Output of a DFT surrogate for materials that may not exist:

formula & symmetry & functional & remark & result \\
\hline
hexagonal SrPd₅(112̄1)/orthorhombic CrB(111) interface & - & ML-r²SCAN+rVV10 & this method failed a lab check & separation work 3.65 J m⁻² \\
amorphous SiO₂/HfO₂ stack with an oxide layer whose cations are 75% phosphorus and 25% beryllium & - & ML-r2SCAN & a learned potential made the glass; this method failed a lab check; the HfO2 is largely crystalline & shift in threshold voltage -0.312 V \\
amorphous Sb69Al31 oxynitride with 37% N & - & ML-r2SCAN & a learned potential made the glass & formation energy per atom -1.46 eV atom⁻¹ \\
SrAc2MnS5 & I4/mcm & ML-r²SCAN+rVV10 & - & electron band mass 0.62 m₀ \\